Properties predicted by machine learning for real and hypothetical materials:

Formula; Space group; Method; Im ε_inter at ħω = 0.75 eV
Co2GaLa6; Immm; ML-DFT (r2SCAN); 57
Cu3Sn8Zn2; Cmmm; ML-DFT (r2SCAN); 99
YTi4Ni2Ge4; Immm; ML-DFT (r2SCAN); 32.5
CoIrSb2; P-3m1; ML-DFT (r2SCAN); 35.5
IrSr2Y; P4mm; ML-DFT (r2SCAN); 37.2
Ge4PtRh3Y2; P-4m2; ML-DFT (r2SCAN); 51
Ca2PdTi; P4/mmm; ML-DFT (r2SCAN); 42.8
AsFe3Sc2; Pmm2; ML-DFT (r2SCAN); 39.1
GeRh2Sc6; P3m1; ML-DFT (r2SCAN); 42.6
GaHfIrPd; F-43m; ML-DFT (r2SCAN); 49.6
BaCu2Co; F-43m; ML-DFT (r2SCAN); 32.6
Ag2Au2Cu14Ir3Pt3; P2/m; ML-DFT (r2SCAN); 65
AlHg2Sr; P4/mmm; ML-DFT (r2SCAN); 37.3
CaTh7In8Ge8; P6322; ML-DFT (r2SCAN); 45.3
GeLa3Te2; Fddd; ML-DFT (r2SCAN); 1.17
MnSb8Ti16V7; P2/m; ML-DFT (r2SCAN); 38.1